# Approximate values from a learned model for possibly hypothetical materials (not calculations)

Within ML-r2SCAN meta-GGA, the (103) surface of SrNi2P2 (I4/mmm) is found to have a tensile surface stress averaged over directions of 0.6 N/m. AlCaSi5O2N7 (P1, No. 1) was studied in ML-r2SCAN meta-GGA, where its largest longitudinal e equals 1.7 C/m². Within ML-r²SCAN+D4, CuYO2F (P4mm, No. 99) is found to have a Young's modulus of 112 GPa. Within ML-r²SCAN+rVV10, amorphous Mg71Ta18La11 oxide (remark: a learned potential made the glass) is found to have a mean bond length of 2.10 Å.